Machine-learning estimates, not calculations

ML-estimated hybrid DFT (HSE06) predicts that the (Zr(Hf)–O(Hf)) defect complex in monoclinic hafnia (P2₁/c) (remark: shallow levels aren't counted) has a transition level above valence band (-2/-3) of 4.27 eV.